Compound	Method	Remark	Young modulus [GPa]
amorphous Te67Bi16Nb11Si6 oxide	ML-r²SCAN+rVV10	a learned potential made the glass	47.7
amorphous 96Ta2O5–4Ga2O3 (mol%)	ML-r²SCAN+rVV10	a learned potential made the glass	90